Estimated by a model fitted to DFT

Within estimated r2SCAN+rVV10, F-43m GaAs(100) on I41/a SrMoO4(001) is found to have an interfacial work of separation of 0.82 J m-2.
niobium(110) deposited on spinel-type zinc gallate (001) was studied in estimated r2SCAN+rVV10 (remark: this method failed a lab check: a work of adhesion's change between two substrates), where its interfacial work of separation equals 1.88 J m-2.
HfRu(100) on a titanium disilicide (001) [Fddd] substrate was studied in estimated r2SCAN+rVV10, where its interfacial work of separation equals 4.77 J m-2.
lanthanum hexaboride (111) on an AuSn(0001) substrate was studied in estimated r2SCAN+rVV10, where its interfacial work of separation equals 1.54 J m-2.
Within estimated r2SCAN+rVV10, Fddd TiSi2(111) on I-42d AgAlSe2(101) (remark: this method failed a lab check: work of separation) is found to have an interfacial work of separation of 1 J m-2.
Pm-3m FeRh(110) on I41/amd Mo2N(001) was studied in estimated r2SCAN+rVV10, where its interfacial work of separation equals 3.62 J m-2.
AlB2-type yttrium disilicide (11-20) on an erbium arsenide (100) substrate was studied in estimated r2SCAN+rVV10, where its interfacial work of separation equals 1.08 J m-2.
Within estimated r2SCAN+rVV10, Ru$_{5}$Si$_{3}$(010) on a tantalum hemicarbide (01-11) substrate is found to have an interfacial work of separation of 4.12 J m-2.
iron(110) deposited on monazite-type lanthanum phosphate (010) was studied in estimated r2SCAN+rVV10 (remark: this method failed a lab check: a work of adhesion's change between two substrates), where its interfacial work of separation equals 0.78 J m-2.
SrSn(001) on an aluminum(100) substrate was studied in estimated r2SCAN+rVV10, where its interfacial work of separation equals 1.15 J m-2.
Within estimated r2SCAN+rVV10, rhodium silicide (111) on a La$_{2}$GeI$_{2}$(0001) substrate (remark: this method failed a lab check: work of separation) is found to have an interfacial work of separation of 0.67 J m-2.
Within estimated r2SCAN+rVV10, P63/mmc MnBi(10-10) on Cmcm YGe(010) is found to have an interfacial work of separation of 1.44 J m-2.
HoHg(111) on a chromium germanium telluride (0001) substrate was studied in estimated r2SCAN+rVV10 (remark: this method failed a lab check: work of separation), where its interfacial work of separation equals 1.57 J m-2.
Within estimated r2SCAN+rVV10, scandium(0001) deposited on rock salt-type niobium carbide (110) (remark: this method has passed no lab check, and failed one on pairs that react) is found to have an interfacial work of separation of 4.69 J m-2.
Within estimated r2SCAN+rVV10, P42/mnm IrO2(110) on P4132 Ta3Al2C(100) is found to have an interfacial work of separation of 4.35 J m-2.
Fm-3m Th(110) on I-42m Cu2CdSnTe4(001) was studied in estimated r2SCAN+rVV10 (remark: this method failed a lab check: work of separation), where its interfacial work of separation equals 2.28 J m-2.
P4/nmm NdSF(001) on Fm-3m NaCl(100) was studied in estimated r2SCAN+rVV10, where its interfacial work of separation equals 0.65 J m-2.
Within estimated r2SCAN+rVV10, tungsten(110) deposited on N-terminated ε-Fe2N-type ditantalum nitride (0001) (remark: this method has passed no lab check, and failed one on pairs that react) is found to have an interfacial work of separation of 4.23 J m-2.
tungsten disulfide (0001) on a calcium tungstate (101) substrate was studied in estimated r2SCAN+rVV10, where its interfacial work of separation equals 0.34 J m-2.
Within estimated r2SCAN+rVV10, P-3m1 ZrTe2(0001) on I41/amd Mg2NF(001) (remark: this method failed a lab check: work of separation) is found to have an interfacial work of separation of 0.42 J m-2.
Within estimated r2SCAN+rVV10, NbRh$_{3}$(111) on a Co$_{2}$MnSn(111) substrate is found to have an interfacial work of separation of 4.46 J m-2.
Within estimated r2SCAN+rVV10, germanium monosulfide (100) on a magnesium hydride (101) substrate is found to have an interfacial work of separation of 0.35 J m-2.
platinum digermanide (110) on a nickel subsulfide (10-11) substrate was studied in estimated r2SCAN+rVV10, where its interfacial work of separation equals 1.48 J m-2.
Within estimated r2SCAN+rVV10, Pm-3m TmTl(111) on Pm-3m TaIr3(111) is found to have an interfacial work of separation of 3.39 J m-2.
Zr$_{5}$Al$_{3}$C(10-11) on a nickel nitride (0001) substrate was studied in estimated r2SCAN+rVV10, where its interfacial work of separation equals 4.13 J m-2.
Within estimated r2SCAN+rVV10, Fd-3m MgCu2(100) on Fm-3m SrF2(111) (remark: this method failed a lab check: work of separation) is found to have an interfacial work of separation of 0.71 J m-2.
cobalt distannide (101) on a Nb$_{3}$Si(100) substrate was studied in estimated r2SCAN+rVV10, where its interfacial work of separation equals 2.56 J m-2.
Within estimated r2SCAN+rVV10, cadmium(10-11) on a dinickel silicide (101) substrate is found to have an interfacial work of separation of 2.37 J m-2.
Within estimated r2SCAN+rVV10, Pmmn CuTe(001) on P4/nmm ThOS(001) (remark: this method failed a lab check: work of separation) is found to have an interfacial work of separation of 0.36 J m-2.
titanium digermanide (010) on a LiTl(111) substrate was studied in estimated r2SCAN+rVV10, where its interfacial work of separation equals 1.61 J m-2.
Within estimated r2SCAN+rVV10, gold(001) deposited on indium oxide (11−20) (corundum type) (remark: this method failed a lab check: a work of adhesion's change between two substrates) is found to have an interfacial work of separation of 1.09 J m-2.
iridium(111) on an aluminum phosphide (111)B substrate was studied in estimated r2SCAN+rVV10 (remark: this method failed a lab check: work of separation), where its interfacial work of separation equals 3.26 J m-2.